Values estimated by a neural network for known or invented materials

Crystal  Functional  Remark  Predicted Tauc gap [eV]
amorphous Hf85Na15 oxide  ML-r²SCAN with HSE06's shift  a learned potential made the glass; this method failed a lab check  5.5
glassy SiPBaOx (Si:P:Ba = 44:31:25)  ML-r²SCAN with HSE06's shift  a learned potential made the glass; this method failed a lab check  6.9
glassy Ge–Te–Se (30 at.% Ge, 57 at.% Te and 13 at.% Se)  ML-r²SCAN with HSE06's shift  a learned potential made the glass; this method failed a lab check  0.6
glassy GeSiZnOx (Ge:Si:Zn = 64:22:14)  ML-r²SCAN with HSE06's shift  a learned potential made the glass; this method failed a lab check  4.6
amorphous Hf65S35 oxide  ML-r²SCAN with HSE06's shift  a learned potential made the glass; this method failed a lab check  5.8
amorphous Zr67Pb22Hf11 oxide  ML-r²SCAN with HSE06's shift  a learned potential made the glass; this method failed a lab check  4.0
glassy HfLaSiOx (Hf:La:Si = 71:20:9)  ML-r²SCAN with HSE06's shift  a learned potential made the glass; this method failed a lab check  5.6
glassy SiYHfOx (Si:Y:Hf = 49:44:7)  ML-r²SCAN with HSE06's shift  a learned potential made the glass; this method failed a lab check  6.2
glassy Sb–Te–S (7 at.% Sb, 32 at.% Te and 61 at.% S)  ML-r²SCAN with HSE06's shift  a learned potential made the glass; this method failed a lab check  0.9
glassy Ga–Hf–S (69 at.% Ga, 13 at.% Hf and 18 at.% S)  ML-r²SCAN with HSE06's shift  a learned potential made the glass; this method failed a lab check  1.6
amorphous Zr64Li28Al8 oxide  ML-r²SCAN with HSE06's shift  a learned potential made the glass; this method failed a lab check  5.3
glassy Ge–As–Te–Se (25 at.% Ge, 26 at.% As, 31 at.% Te and 18 at.% Se)  ML-r²SCAN with HSE06's shift  a learned potential made the glass; this method failed a lab check  0.8